# Machine-learning estimates for possibly hypothetical materials

Pd2Ca3P (space group #65) by ML-DFT-r2SCAN => product of resistivity and mean free path 29 ×10⁻¹⁶ Ω m²
AlPd5Ge (space group #123) by ML-DFT-r2SCAN => product of resistivity and mean free path 15 ×10⁻¹⁶ Ω m²
Sr2Ru7P8 (space group P42/m) by ML-DFT-r2SCAN => product of resistivity and mean free path 41 ×10⁻¹⁶ Ω m²
Li4Hf8TaP4N8 (space group I4122) by ML-DFT-r2SCAN => product of resistivity and mean free path 28 ×10⁻¹⁶ Ω m²
ZnVHf2 (space group #123) by ML-DFT-r2SCAN => product of resistivity and mean free path 32 ×10⁻¹⁶ Ω m²
Ba3Ag2B6Ir6 (space group #162) by ML-r2SCAN+rVV10 => product of resistivity and mean free path 34 ×10⁻¹⁶ Ω m²
Cu2U (space group #141) by ML-DFT-r2SCAN => product of resistivity and mean free path 26 ×10⁻¹⁶ Ω m²
Ce2Ni3CN5 (space group C222) by ML-DFT-r2SCAN => product of resistivity and mean free path 70 ×10⁻¹⁶ Ω m²
C3NiN (space group #221) by ML-DFT-r2SCAN => product of resistivity and mean free path 18 ×10⁻¹⁶ Ω m²
PtGe (space group #62) by ML-DFT-r2SCAN => product of resistivity and mean free path 18 ×10⁻¹⁶ Ω m²
Ir3PdHf2 (space group #194) by ML-DFT-r2SCAN => product of resistivity and mean free path 15 ×10⁻¹⁶ Ω m²
HfAl3Au4La2 (space group #115) by ML-DFT-r2SCAN => product of resistivity and mean free path 17 ×10⁻¹⁶ Ω m²
Ir2MnTa (space group #123) by ML-DFT-r2SCAN => product of resistivity and mean free path 13 ×10⁻¹⁶ Ω m²
PbAuMg (space group #194) by ML-DFT-r2SCAN => product of resistivity and mean free path 12 ×10⁻¹⁶ Ω m²
Sn6Rh6Ca (space group #71) by ML-DFT-r2SCAN => product of resistivity and mean free path 21 ×10⁻¹⁶ Ω m²
Sc3VGe3 (space group C2/m) by ML-DFT-r2SCAN => product of resistivity and mean free path 53 ×10⁻¹⁶ Ω m²
TiZr3Sb2P2 (space group #156) by ML-DFT-r2SCAN => product of resistivity and mean free path 39 ×10⁻¹⁶ Ω m²
Zn3Ru2Ir2 (space group #12) by ML-DFT-r2SCAN => product of resistivity and mean free path 16 ×10⁻¹⁶ Ω m²
U3W6Cr2 (space group C2/m) by ML-DFT-r2SCAN => product of resistivity and mean free path 18 ×10⁻¹⁶ Ω m²
CoMoP2 (space group #26) by ML-DFT-r2SCAN => product of resistivity and mean free path 23 ×10⁻¹⁶ Ω m²
Mg2Ru3W2 (space group #12) by ML-DFT-r2SCAN => product of resistivity and mean free path 18 ×10⁻¹⁶ Ω m²
AlPd2Mg (space group #194) by ML-DFT-r2SCAN => product of resistivity and mean free path 10 ×10⁻¹⁶ Ω m²
Rh7Ga6MnY4 (space group #123) by ML-DFT-r2SCAN => product of resistivity and mean free path 24 ×10⁻¹⁶ Ω m²
PtAg5Cd5 (space group P-1) by ML-DFT-r2SCAN => product of resistivity and mean free path 13 ×10⁻¹⁶ Ω m²
Be2CrTiN4 (space group P2/m) by ML-DFT-r2SCAN => product of resistivity and mean free path 37 ×10⁻¹⁶ Ω m²
LaCo6Sn4 (space group P-6m2) by ML-DFT-r2SCAN => product of resistivity and mean free path 28 ×10⁻¹⁶ Ω m²
ZnMn3GeAs2P12 (space group #115) by ML-r2SCAN+rVV10 => product of resistivity and mean free path 80 ×10⁻¹⁶ Ω m²
MgAlCo5B2Rh (space group #127) by ML-DFT-r2SCAN => product of resistivity and mean free path 18 ×10⁻¹⁶ Ω m²
Zr4Sn2Y (space group #5) by ML-DFT-r2SCAN => product of resistivity and mean free path 30 ×10⁻¹⁶ Ω m²
Nb3AgCa2N6 (space group #12) by ML-DFT-r2SCAN => product of resistivity and mean free path 37 ×10⁻¹⁶ Ω m²
Ga4NiFeLa2 (space group #38) by ML-DFT-r2SCAN => product of resistivity and mean free path 29 ×10⁻¹⁶ Ω m²
GeZnAl2 (space group #119) by ML-DFT-r2SCAN => product of resistivity and mean free path 10 ×10⁻¹⁶ Ω m²